Estimates, from a fitted model

# ML-estimated bandgap [eV]; ML-estimated polycrystalline bulk modulus [GPa]; ML-estimated Debye temperature [K]
Ir0.43Sn0.57O2: 1.34, 230, 470
SrRu0.7Mn0.3O3: 0.54, 150, 410
Zn0.97Pd0.03Te2: 0.93, 41, 200
CsSn0.29Ge0.71Br3: 2.24, 15, 140
Ba2As0.9Bi1.1Se5: 1.15, 38, 190
K2FeSn3Se8: 1.48, 20, 160
SrEu4Ge5O17: 3.33, 120, 390
Te0.9965PbCl0.0035: 0.31, 41, 170
La2Er2ZnCd2S9: 2.58, 66, 260
Bi0.7Sb1.3Te2S: 0.33, 42, 180
LiCaH3: 3.83, 43, 750
HoSi3N5: 4.61, 180, 680
Mg3WO6 (space group No. 15): 3.89, 150, 540
Hf0.41Ti0.59Se2: 0.25, 39, 210
Be0.05Cd0.95Sc2S4 (space group Fd-3m): 2.32, 80, 310
Sc1.56Gd0.44Se3: 1.05, 67, 270
TaRhGa0.05Sn0.95: 1.26, 170, 310
MgCl1.4Br0.6: 6.85, 24, 250
Na2IrBr6 (space group No. 225): 1.56, 16, 130
Hf0.15Zr0.85O2: 5.18, 180, 550
CeHg3P3: 0.48, 58, 200
FeS3: 1.06, 79, 490
LiSr9CoP7O28: 4.09, 80, 460
K2Si2Se5: 2.90, 16, 160